## CoCeO₃ (P2₁2₁2₁), (2 3 0)-oriented surface
ML-DFT-r2SCAN results
surface energy σ: 1.02 J/m^2

## Ag₃La₂Sb₃Se (P1̄)
ML-DFT-HSE06 results
predicted band gap Eg: 0.00 eV

## MoO2 (R3m), interstitial O
ML-DFT-HSE06 results
remark: further charges may be stable
(+1/0) CTL above the VBM: 0.06 eV

## film of Ru₃Mo on alumina, interfacial oxygen 4.5 nm⁻²
ML-DFT-r2SCAN results
remark: a learned potential made the glass; this method failed a lab check
effective work function: 5.04 eV

## Sr₂Ge₃S₈ (C2/m), T/K = 300
ML-r2SCAN+rVV10 results
isotopically pure lattice thermal conductivity: 1.55 W/m·K

## Y4SnC2Bi (P-6m2), (10-14) surface
ML-RPBE results
RPBE-calculated adsorption energy E_ads for OOH: 1.59 eV

## Hf6Ga17S9N13 (Pm)
ML-r2SCAN+rVV10 results
predicted band gap Eg: 0.36 eV

## Sn₅Mn₁₂ (R32), (022̄1)-oriented surface
ML-DFT-r2SCAN results
surface energy σ: 1.06 J/m^2